# Properties predicted by machine learning for real and hypothetical materials (not simulated directly)

formula	functional	remark	electron barrier height [eV]
1T-TaS<sub>2</sub> contact to 1L WSe<sub>2</sub>	ML-r2SCAN+rVV10 with HSE06 band edges	this method failed a lab check	1.5
NiSi<sub>2</sub>(111) contact to 1L BiOCl	ML-r2SCAN+rVV10 with HSE06 band edges	this method failed a lab check	-0.1
Cu(110) contact to 1L ZrNCl	ML-r2SCAN+rVV10 with HSE06 band edges	this method failed a lab check	0.1
IrTe<sub>2</sub> contact to 1L MoTe<sub>2</sub>	ML-r2SCAN+rVV10 with HSE06 band edges	this method failed a lab check	0.9
CoSi<sub>2</sub>(111) contact to 1L GaTe	ML-r2SCAN+rVV10 with HSE06 band edges	this method failed a lab check	1.3
monolayer GaTe on Ti3C2Cl2	ML-r2SCAN+rVV10 with HSE06 band edges	this method failed a lab check	1.0
Y(0001) contact to 1L GeS	ML-r2SCAN+rVV10 with HSE06 band edges	this method failed a lab check	1.1
monolayer SnS2 on Os(0001)	ML-r2SCAN+rVV10 with HSE06 band edges	this method failed a lab check	0.8
monolayer WSSe (Se side down) on Tl(0001)	ML-r2SCAN+rVV10 with HSE06 band edges	this method failed a lab check	0.5
Td-MoTe<sub>2</sub> contact to 1L MoSSe (Se side down)	ML-r2SCAN+rVV10 with HSE06 band edges	this method failed a lab check	1.1
VTe<sub>2</sub> contact to 1L HfSe<sub>2</sub>	ML-r2SCAN+rVV10 with HSE06 band edges	this method failed a lab check	0.3
monolayer BiOCl on NiAl(110)	ML-r2SCAN+rVV10 with HSE06 band edges	this method failed a lab check	0.0
Cr(100) contact to 1L WS<sub>2</sub>	ML-r2SCAN+rVV10 with HSE06 band edges	this method failed a lab check	0.8
ZrSiS contact to 1L BiOCl	ML-r2SCAN+rVV10 with HSE06 band edges	this method failed a lab check	0.2
ZrSiSe contact to 1L InSe	ML-r2SCAN+rVV10 with HSE06 band edges	this method failed a lab check	0.8
monolayer GeSe on Ca2N	ML-r2SCAN+rVV10 with HSE06 band edges	this method failed a lab check	0.8